Estimated by a model fitted to DFT

Calculations on cubic ScPt3(111) on top of hexagonal La(0001) with ML-r2SCAN+rVV10 yield a work of separation of 3.4 J/m^2. With ML-r2SCAN+rVV10, we obtain for B2 TbMg(111) on top of rhombohedral AlF3(10-14) (remark: this method failed a lab check: work of separation) a work of separation of 1.4 J/m^2. Calculations on cubic ZnS(110) on top of trigonal Mg3Nb6O11(11-20) with ML-r2SCAN+rVV10 yield a work of separation of 1.1 J/m^2. With ML-r2SCAN+rVV10, we obtain for P42/mnm SnO2(100) on R-3 Y6WO12(01-12) a work of separation of 1.3 J/m^2. Calculations on cubic CoSi2(110) on top of orthorhombic BaPd(111) with ML-r2SCAN+rVV10 yield a work of separation of 2.2 J/m^2. Calculations on Pm-3m ErMg(110) on I-42d CuGaS2(101) with ML-r2SCAN+rVV10 (remark: this method failed a lab check: work of separation) yield a work of separation of 2.4 J/m^2. Calculations on P63/mmc Mg(0001) on Fm-3m TaN(100) with ML-r2SCAN+rVV10 yield a work of separation of 1.3 J/m^2. Calculations on Tl(0001) in contact with ζ-Fe2N-type V2C(110) with ML-r2SCAN+rVV10 (remark: this method has passed no lab check, and failed one on pairs that react) yield a work of separation of 2 J/m^2. With ML-r2SCAN+rVV10, we obtain for I4/mcm W5Si3(110) on P63/mcm Hf5Si3(10-10) a work of separation of 4.3 J/m^2. Calculations on Ta(110) in contact with delafossite-type PtCoO2(11−20) with ML-r2SCAN+rVV10 (remark: this method has passed no lab check, and failed one on pairs that react) yield a work of separation of 4.4 J/m^2. With ML-r2SCAN+rVV10, we obtain for orthorhombic Co2Si(001) on top of α-ThSiO4(110) (remark: this method failed a lab check: work of separation) a work of separation of 1.2 J/m^2. Calculations on hexagonal Cd(0001) on top of cubic LaZn(111) with ML-r2SCAN+rVV10 yield a work of separation of 1.6 J/m^2. With ML-r2SCAN+rVV10, we obtain for cubic TiC(100) on top of cubic PbS(100) (remark: this method failed a lab check: work of separation) a work of separation of 0.8 J/m^2. Calculations on tetragonal NbAs(001) on top of rock-salt HoN(100) with ML-r2SCAN+rVV10 (remark: this method failed a lab check: work of separation) yield a work of separation of 4 J/m^2. Calculations on rock-salt KI(100) on top of tetragonal Sr3Ti2O7(001) with ML-r2SCAN+rVV10 yield a work of separation of 0.3 J/m^2. With ML-r2SCAN+rVV10, we obtain for hexagonal WN(10-10) on top of tetragonal Y2BiO2(101) a work of separation of 1.3 J/m^2. Calculations on Pnma ZrPtGe(001) on P6222 TaGe2(10-10) with ML-r2SCAN+rVV10 yield a work of separation of 2.9 J/m^2. Calculations on spinel ZnCr2O4(100) on top of cubic KTaO3(100) with ML-r2SCAN+rVV10 yield a work of separation of 1.6 J/m^2. With ML-r2SCAN+rVV10, we obtain for tetragonal MgAs4(100) on top of ilmenite-type CaSnO3(10-14) a work of separation of 0.6 J/m^2. Calculations on monoclinic TaSb2(10-1) on top of hexagonal MoTe2(0001) with ML-r2SCAN+rVV10 (remark: this method failed a lab check: work of separation) yield a work of separation of 0.3 J/m^2. With ML-r2SCAN+rVV10, we obtain for cubic InP(110) on top of cubic Cu3TaSe4(110) a work of separation of 0.8 J/m^2. With ML-r2SCAN+rVV10, we obtain for orthorhombic ZrGe2(021) on top of hexagonal Ti5Si3(10-11) a work of separation of 3 J/m^2. With ML-r2SCAN+rVV10, we obtain for bcc Ra(110) on top of cubic ZrN(100) a work of separation of 0.7 J/m^2. With ML-r2SCAN+rVV10, we obtain for fluorite-type PtIn2(110) on top of ZrSi2-type HfGe2(001) a work of separation of 1.8 J/m^2. With ML-r2SCAN+rVV10, we obtain for L10 NbIr(100) on top of cubic GaAs(100) (remark: this method failed a lab check: work of separation) a work of separation of 3.2 J/m^2. With ML-r2SCAN+rVV10, we obtain for P-3m1 Ni2In3(10-10) on Pm-3m YPt3(111) a work of separation of 2.8 J/m^2. With ML-r2SCAN+rVV10, we obtain for B20 PdGa(110) on top of cubic SrZrO3(100) (remark: this method failed a lab check: work of separation) a work of separation of 1.3 J/m^2. With ML-r2SCAN+rVV10, we obtain for cubic AlP(100) on top of cubic CuI(100) a work of separation of 0.7 J/m^2. With ML-r2SCAN+rVV10, we obtain for L12 CuAu3(110) on top of cubic Ca(111) a work of separation of 2.9 J/m^2. With ML-r2SCAN+rVV10, we obtain for trigonal HfSe2(0001) on top of rhombohedral AlF3(10-11) a work of separation of 0.1 J/m^2. With ML-r2SCAN+rVV10, we obtain for F-43m BP(110) on P21/c Ca3WO6(010) a work of separation of 1.6 J/m^2. Calculations on rhombohedral Bi(01-12) on top of rock-salt LiI(110) with ML-r2SCAN+rVV10 (remark: this method failed a lab check: work of separation) yield a work of separation of 0.2 J/m^2.